Please note that all values here are machine-learned estimates of the indicated method's results, not actual calculations or measurements. Some random noise has been added.

For a layer of Au(111) on a substrate of Ni2Si(210) with fluorine impurities at 5.6e14 cm⁻² sandwiched between them (remark: not checked against measurements), surrogate r2SCAN gives the work of separation as 0.6 J m-2.
The value we adopt for the surrogate r2SCAN bulk-to-interface segregation energy of zinc substituting for Ge located at the Ge(111)/Na (bcc) boundary (remark: an idealized interface) is -1.1 eV.
In the case of Ni(111) on ZrSiO4(101) with an amount of nitrogen equivalent to 1/3 ML where the two meet (remark: this method failed a lab check: a work of adhesion's change between two substrates), the work of adhesion (energy per area to part the interface into relaxed surfaces, leaving the impurity where the energy is lower) from surrogate r²SCAN+rVV10 is 1.4 J m-2.
For the RuAl(110)/NbB(111) stack with 12.9 chlorine atoms per square nanometre between the layers (remark: this method has passed no lab check, and failed one on pairs that react), surrogate r²SCAN+rVV10 gives the relaxed work of separation as 1.5 J m-2.
The entry for a monovacancy with three Sb substituted in its first shell in diamond cubic Si (Fd-3m) after capturing niobium at an interstitial site records the surrogate HSE06 sequential binding energy (energy with which the preformed neutral cluster holds one further neutral interstitial) as 1.6 eV.
